Estimates from a network trained on simulations for possibly hypothetical materials (not first-principles results).

When AlGaN₂ (000-1) with a MgIn overlayer is calculated with ML-r²SCAN, the interfacial energy γ is 0.86 J/m^2.

We ran ML-r²SCAN+rVV10 on Fm-3m Cu(100) on P63/mmc MoSe2(0001) (remark: this method failed a lab check) and found that its work of separation per unit area is 0.98 J/m^2.

When GaO₄ScZn in R3m is calculated with ML-r²SCANh, the high-frequency relative permittivity is 3.81.

We ran ML-r²SCAN+D3 on a-Te₀.₅₄As₀.₃₇Sb₀.₀₉ (remark: a learned potential made the glass) and found that its ΔE_form is 0.10 eV per atom.